Estimates for ideal, clean interfaces

## film of Zr₉S₂(001) on iridium(111)
estimated r²SCAN+rVV10 results
work of separation per unit area: 5.13 J m⁻²

## film of Hf₂Te(100) on silica(100) (I-42d)
estimated r²SCAN+rVV10 results
remark: this method failed a lab check: work of separation
work of separation per unit area: 2.12 J m⁻²

## Pbcn V2C(010) on Pm-3m Ca3BiN(110)
estimated r²SCAN+rVV10 results
remark: this method failed a lab check: work of separation
work of separation per unit area: 1.55 J m⁻²

## film of zirconium monogermanide (001) on yttrium disilicate (110)
estimated r²SCAN+rVV10 results
remark: this method failed a lab check: work of separation
work of separation per unit area: 1.16 J m⁻²

## film of TiIr₃(111) on SrCaGe(001)
estimated r²SCAN+rVV10 results
remark: this method failed a lab check: work of separation
work of separation per unit area: 2.46 J m⁻²

## Immm Na2PtO2(010) on P4/nmm SrHCl(001)
estimated r²SCAN+rVV10 results
work of separation per unit area: 0.42 J m⁻²

## film of tantalum phosphide (101) on AuZn(110)
estimated r²SCAN+rVV10 results
work of separation per unit area: 2.37 J m⁻²

## I41md TaAs(101) on R-3 CrGeTe3(0001)
estimated r²SCAN+rVV10 results
remark: this method failed a lab check: work of separation
work of separation per unit area: 0.72 J m⁻²